Estimates, from a fitted model

For each compound: ML-estimated band gap [eV]; ML-estimated bulk modulus B [gigapascals]
K0.05Ge0.95O2 (P42/mnm) 4.80, 232
Hg0.99In0.01S 1.88, 26.4
Li3DyAs2 0.97, 53
Y0.99Eu0.01PO4 (I41/amd) 8.57, 145
RbSn0.96Ge0.04AsS5 2.18, 18.7
NAs1.94Na0.06 1.65, 37.2
CsSnI2.08Br0.92 1.39, 15.2
AgAlSiSe4 2.90, 41.2
CoCu2GeSe4 1.31, 64
K0.3Rb0.7Br 6.89, 14.3
BeO0.69Se0.31 4.88, 143
Lu0.6Nd0.4VO4 3.58, 129
Li5I2N 2.87, 25.4
Al1.95Ga0.05O3 8.48, 244
Cs2AgBi0.13Sb0.87Br6 2.14, 22.9
Au3AlS6 1.51, 33.1
Na2P2H2S7 3.22, 14.3
PrCd3Sb3 0.16, 45.1
CaTaRhO5 2.03, 133
Li2W2O6.97S0.03 3.85, 57
CuGa0.71In0.29S2 2.05, 82
Li2AgBiI2.65Br3.35 2.06, 20.4
Zn0.55Mn0.45Ga2Se4 2.43, 47.0
TbSB4 1.34, 155
Sb0.92Bi0.08O2 3.25, 93
Sn0.61Al0.39O2 4.37, 216
Ir0.993Pt0.009Os0.01Sb0.989S0.993 1.31, 160
Fe0.7Ga1.3O3 2.55, 199
LuBiO3 2.94, 87
K4Ta3Te9 0.47, 21.8
As2Ca2Sr (P-3m1) 1.87, 37.7